Estimates, from a fitted model

# ML-estimated formation enthalpy [eV atom⁻¹]; ML-estimated melting temperature [K]
Cs2S4Te -0.76, 710
Te6SnAg8 -0.17, 1000
SrZr2Te10 -0.83, 1200
KS2 -0.80, 630
Ho2GdAs2P -1.65, 2300
Mn5.92Cr0.08N5.4 -0.43, 1700
K3AsBi3Ag3S9 -0.56, 880
YNO4 -1.79, 1200
La2HgO4 -2.84, 1800
FeI3 -0.30, 620
ZnSi 0.01, 780
HfCu3.35Ag1.65 -0.10, 1300
Al3O4 -3.46, 2200
Fe2Te3O8 [No. 15] -1.30, 1000
Li2SmMg2F9 -3.84, 1100
Li3Se2Au -1.04, 1100
ZnH6SO7 -1.32, 610
Na5Y3Ni3Pt3F32 -2.71, 970
CuF4 -1.20, 430
Hf3Si -0.60, 2300
Na3ZnBi3Cl14 -1.34, 640
Cs4NiAu3Br3Cl12 -1.12, 570
Ti4Tl -0.10, 1600
Sm5O3 [No. 193] -2.33, 2000